glassy Si0.7Al0.3O1.64N0.14 by ML-r2SCAN with HSE06's shift (remark: a learned potential made the glass; this method failed a lab check) -> predicted Tauc gap 6.27 eV
amorphous As20Ge3Te77 by ML-r2SCAN with HSE06's shift (remark: a learned potential made the glass; this method failed a lab check) -> predicted Tauc gap 0.61 eV
glassy Te51As27Ge19Sb3 by ML-r2SCAN with HSE06's shift (remark: a learned potential made the glass; this method failed a lab check) -> predicted Tauc gap 0.65 eV
glassy As47Se27Te26 by ML-r2SCAN with HSE06's shift (remark: a learned potential made the glass; this method failed a lab check) -> predicted Tauc gap 0.98 eV
glassy La2O3-ZrO2-TiO2-HfO2 (molar ratio 19.8:29.9:25.1:25.1) by ML-r2SCAN with HSE06's shift (remark: a learned potential made the glass; this method failed a lab check) -> predicted Tauc gap 4.61 eV
amorphous Si66Ca21B13 oxynitride with 60% N by ML-r2SCAN with HSE06's shift (remark: a learned potential made the glass; this method failed a lab check) -> predicted Tauc gap 4.89 eV
amorphous Ge8Se68Te24 by ML-r2SCAN with HSE06's shift (remark: a learned potential made the glass; this method failed a lab check) -> predicted Tauc gap 1.06 eV
amorphous Sb18Bi23Se52S7 by ML-r2SCAN with HSE06's shift (remark: a learned potential made the glass; this method failed a lab check) -> predicted Tauc gap 1.36 eV
glassy Si0.73Al0.27O1.5N0.24 by ML-r2SCAN with HSE06's shift (remark: a learned potential made the glass; this method failed a lab check) -> predicted Tauc gap 6.07 eV
amorphous Hf61Nb27Cu12 oxide by ML-r2SCAN with HSE06's shift (remark: a learned potential made the glass; this method failed a lab check) -> predicted Tauc gap 4.15 eV
glassy Te42Al36Ga22 by ML-r2SCAN with HSE06's shift (remark: a learned potential made the glass; this method failed a lab check) -> predicted Tauc gap 1.26 eV
glassy TiO2/La2O3-doped HfO2 (14.6 mol% TiO2 and 4.2 mol% La2O3) by ML-r2SCAN with HSE06's shift (remark: a learned potential made the glass; this method failed a lab check) -> predicted Tauc gap 4.42 eV
glassy Si39As35Ge26 by ML-r2SCAN with HSE06's shift (remark: a learned potential made the glass; this method failed a lab check) -> predicted Tauc gap 0.99 eV
glassy TiO2-ZrO2-Al2O3 (molar ratio 65.3:29.5:5.3) by ML-r2SCAN with HSE06's shift (remark: a learned potential made the glass; this method failed a lab check) -> predicted Tauc gap 4.15 eV
glassy Se62Si13Te13Ge12 by ML-r2SCAN with HSE06's shift (remark: a learned potential made the glass; this method failed a lab check) -> predicted Tauc gap 1.46 eV
glassy Mg0.64K0.36O0.6N0.15 by ML-r2SCAN with HSE06's shift (remark: a learned potential made the glass; this method failed a lab check) -> predicted Tauc gap 2.58 eV